Surrogate-model predictions for real and hypothetical materials (not calculations)

Compound; Space group; System; Functional; Remark; Result
triclinic K5NaIn2NHS5; P-1, no. 2; -; ML-r²SCAN+rVV10; -; shear modulus 11.3 GPa
platinum; -; Pd at infinite dilution; ML-r²SCAN; -; heat of solution from its element -0.21 eV
triclinic C4H13NO6P2Ba; P-1, no. 2; -; ML-r²SCAN+rVV10; -; hole mass 9.8 m_e
orthorhombic CsCuTiSeS2; C2221, no. 20; -; ML-r²SCAN; -; electronic permittivity by r2SCAN 5.35
RbKPdH2; I4mm; -; ML-r²SCAN; -; mean lattice thermal conductivity with one isotope of each element at 300 K by the Boltzmann equation in r2SCAN 1.38 W/(m K)
monoclinic In8Sn25Sb12Se5; Cm, no. 8; (010) slab; ML-r²SCAN+rVV10; -; surface energy 0.63 J/m2
tetragonal Mo3B2(100)/rhombohedral Ba3P2O8(0001) interface; -; -; ML-r²SCAN+rVV10 with HSE06 band edges; this method failed a lab check; electron barrier 2.48 eV
monoclinic calcium pentafluoroaluminate; C2/c, no. 15; substitutional Ta impurity at the Al site (Ta_Al), at the allowed chemical potentials that minimize its formation energy; ML-r²SCAN with HSE06 band edges; further charges may be stable; formation energy with Fermi level in mid gap -0.57 eV
VTe2/single-layer ZrSe2 junction; -; -; ML-r²SCAN+rVV10; -; unrelaxed work of separation 0.28 J/m²
Ge with an a-Hf0.6Ta0.4O2.2 overlayer; -; -; ML-r²SCAN with hybrid band edges; "a learned potential made the glass; this method failed a lab check"; electron barrier 2.17 eV
monoclinic Zn2Sb2O7; C2/c, no. 15; -; ML-r²SCAN; -; bulk modulus 135 GPa
monoclinic tetraarsenic pentasulfide; P21/m, no. 11; (10-1) slab; ML-r²SCAN+rVV10; -; ionization energy 5.97 eV
Ni(100)/single-layer HfSe2 junction; -; -; ML-r²SCAN+rVV10; -; unrelaxed work of separation 1.34 J/m²
PbTiO3/La0.5Bi0.5ScO3 on SrTiO3(001); -; -; an ML model of a dielectric-dependent hybrid+SOC; this method failed a lab check; hole barrier from the first layer into the second 0.21 eV
triclinic CdCuSn2GeAs5; P1, no. 1; neutral Cu-site vacancy (V_Cu), copper-rich environment; ML-r²SCAN; -; formation energy 0.72 eV
rhombohedral ScCl3(0001) on a tetragonal BaTiO3(100) substrate; -; -; ML-r²SCAN+rVV10 with HSE06 band edges; -; valence offset (film less substrate) -1.96 eV
HfMo2/AlN(000-1) Schottky contact; -; -; ML-r²SCAN with HSE06 band edges; this method failed a lab check; electron barrier 1.21 eV
rhombohedral AuSn2P (gold tin phosphide); R3m, no. 160; -; ML-r²SCAN; -; plasma frequency 6.13 eV
a-W0.81Si0.13La0.06Ox; -; -; ML-r²SCAN with HSE06's shift; "a learned potential made the glass; this method failed a lab check"; predicted Tauc gap 4.10 eV
monoclinic Rb3U3TiGa2O15; Pm, no. 6; -; ML-r²SCAN+U; -; shear modulus 43.3 GPa
monoclinic ScAlO4 (scandium aluminum oxide); C2/c, no. 15; -; ML-DD-RSH-CAM with spin-orbit coupling; -; predicted band gap 7.34 eV
orthorhombic Zr2PtGeSi3; Cmcm, no. 63; (131) slab; ML-r²SCAN; -; surface energy 1.47 J/m2
Sr4Si2N7; P-3m1; -; ML-r²SCAN; -; predicted band gap 0.00 eV
Ir(111)/single-layer SnS junction; -; -; ML-r²SCAN+rVV10 with HSE06 band edges; this method failed a lab check; electron barrier 0.96 eV